Calculated results with some random noise added

* 3C-SiC (F-43m), P on Si's site next to P on Si's site: approximate HSE06 pair binding energy for a Fermi level at the conduction band's bottom -0.32 eV